We used a machine-learned model to estimate what the named method would give for every value below; these are not calculations or measurements. Some random noise has been added.

For a single As3V defect in silicon after capturing an extra S atom between lattice sites, we find the ML-estimated HSE06 attachment energy (one extra neutral interstitial joining a neutral cluster, positive if bound) to be 2.0 eV.
For reference, the ML-estimated HSE06 binding energy (separated minus paired, all defects neutral) for the first-neighbour pair formed by a vacancy left by a missing Si atom and the Zr-on-Si substitution in SiGe (F-43m) is 2.9 eV.
For the Pt_i defect directly beside Sr on the Ge sublattice in SiGe, ordered as zinc blende (the real alloy is random), the binding energy (energy released when two neutral defects form a neutral pair) at the ML-estimated HSE06 level of theory is 2.8 eV.
Note that the ML-estimated HSE06 binding energy of the added interstitial for a cluster of two P substituted next to a vacancy in Ge (Fd-3m) after capturing one Ru atom in an interstitial position (remark: all defects neutral) is 4.1 eV.
Density functional theory with ML-estimated HSE06 puts the interstitial trapping energy (energy before capture minus energy after, neutral charge states throughout) for the defect in germanium made by adding an extra Fe atom between lattice sites to a vacancy with one Sn on neighbouring lattice sites at 3.2 eV.
Note on the defect in silicon made by adding one Na atom in an interstitial position to a cluster of two N substituted next to a vacancy: sequential binding energy (energy with which the preformed neutral cluster holds one further neutral interstitial) with ML-estimated HSE06 is about 3.23 eV.
For a dopant-vacancy complex of composition Te3MgV in germanium, the full dissociation energy (cost of separating the cluster into a vacancy and individual dopants, all neutral) at the ML-estimated HSE06 level of theory is 8.3 eV.
For SiGe (F-43m) with the Zr interstitial sitting right next to Ru occupying one Ge site, the binding energy (separated minus paired, all defects neutral) expected from ML-estimated HSE06 is 1.8 eV.
